Learned estimates of DFT results for known or invented materials.

1. Ge<sub>3</sub>H<sub>11</sub>N<sub>6</sub>O<sub>3</sub>PS<sub>2</sub> in P-1: ML-r2SCAN+SOC spin-splitting coefficient α<sub>VB</sub> 0.0000 eV Å
2. NaSr<sub>2</sub>Li<sub>2</sub>AgO<sub>5</sub> in Pm: ML-r2SCAN+SOC spin-splitting coefficient α<sub>VB</sub> 0.0861 eV Å
3. KHg<sub>3</sub>F<sub>7</sub> in C2/m: ML-r2SCAN+SOC spin-splitting coefficient α<sub>VB</sub> 0.0000 eV Å
4. Ge<sub>40</sub>H<sub>24</sub>S<sub>2</sub> in P-1: ML-r2SCAN+SOC spin-splitting coefficient α<sub>VB</sub> 0.0000 eV Å
5. Ag2HgTeBr2 in Cmc21: ML-r2SCAN+SOC spin-splitting coefficient α<sub>VB</sub> 0.2473 eV Å
6. Sr3AlN3 in P63/m: ML-r2SCAN+SOC spin-splitting coefficient α<sub>VB</sub> 0.0000 eV Å
7. Na<sub>8</sub>SiAs<sub>4</sub> in Fd-3m: ML-r2SCAN+SOC spin-splitting coefficient α<sub>VB</sub> 0.0000 eV Å
8. ordered MnI<sub>0.25</sub>Cl<sub>0.75</sub> in Cmm2: ML-r2SCAN+SOC spin-splitting coefficient α<sub>VB</sub> 0.0885 eV Å
9. AgZnAlTe<sub>3</sub> in C2/m: ML-r2SCAN+SOC spin-splitting coefficient α<sub>VB</sub> 0.0000 eV Å
10. RbAu<sub>3</sub>S<sub>2</sub> in P-3m1: ML-r2SCAN+SOC spin-splitting coefficient α<sub>VB</sub> 0.0000 eV Å
11. C<sub>15</sub>H<sub>15</sub>Br<sub>2</sub>Cu<sub>2</sub>N<sub>3</sub>Ni<sub>3</sub> in P-1: ML-r2SCAN+SOC spin-splitting coefficient α<sub>VB</sub> 0.0000 eV Å
12. SrGe<sub>10</sub>H<sub>5</sub>F<sub>5</sub> in P2<sub>1</sub>/c: ML-r2SCAN+SOC spin-splitting coefficient α<sub>VB</sub> 0.0000 eV Å
13. K<sub>2</sub>NaMg<sub>9</sub>GaSb<sub>3</sub>P<sub>5</sub> in P-1: ML-r2SCAN+SOC spin-splitting coefficient α<sub>VB</sub> 0.0000 eV Å
14. Sn<sub>2</sub>H<sub>9</sub>C<sub>13</sub>S<sub>6</sub>Cl<sub>3</sub>O<sub>22</sub> in P-1: ML-r2SCAN+SOC spin-splitting coefficient α<sub>VB</sub> 0.0000 eV Å
15. lead tetrafluoride in Ccce: ML-r2SCAN+SOC spin-splitting coefficient α<sub>VB</sub> 0.0000 eV Å
16. FrLiTe in P4/nmm: ML-r2SCAN+SOC spin-splitting coefficient α<sub>VB</sub> 0.0000 eV Å